Estimates, from a fitted model

Columns: ML-estimated temperature of fusion [K]; ML-estimated thermal conductivity [W m⁻¹ K⁻¹]; ML-estimated Debye temperature Θ_D [kelvin]
P5Si3 1200 19.8 556
LaPdCu2 1200 23.7 222
K6SCl4 1000 1.69 231
Ru0.92W0.08S4 880 7.6 260
BaBrCl 1100 1.05 197
Cu0.3008Ag0.0192Bi2Se3 940 0.65 159
LiTlSe4Ga2 970 0.92 191
Sm26Co8Zn9 910 0.98 196
H2GeO3 700 5.3 473
Sr0.58Ca0.42F2 1600 4.08 411
SbF5 370 2.57 234
Cs5Nb2Cl9O4 (space group Immm) 760 0.57 141
IBr3 340 0.76 111
Os3Be 2500 34.5 393
BaCdGeTe4 1100 0.64 152
Nb2Ni7 1600 32.3 390
Cs3AsSeS3 870 0.58 131
S3Tl 640 0.91 156
SiNb2S6 1400 3.27 308
Rb5Te3 1000 0.81 133
Rb4Sm3Te2I21 730 0.304 100
LiB 1400 26.8 835
Ni8Mo3 1600 27.9 435
Ca3ZrGe2O9 2000 2.84 513